Estimated by a model fitted to DFT

With ML-r2SCAN+rVV10, we obtain for Nb2AlC(10-10) deposited on 1T'-MoTe2(001) a work per unit area to separate the interface into two free surfaces of 1.01 J/m².
Calculations on CdCl2(0001) deposited on hexagonal ZnS(0001)A with ML-r2SCAN+rVV10 yield a work per unit area to separate the interface into two free surfaces of 0.16 J/m².
With ML-r2SCAN+rVV10, we obtain for SnO2(100) deposited on KO(110) a work per unit area to separate the interface into two free surfaces of 0.97 J/m².
Calculations on GaP(110) deposited on Cu2ZnSnSe4(001) with ML-r2SCAN+rVV10 yield a work per unit area to separate the interface into two free surfaces of 0.77 J/m².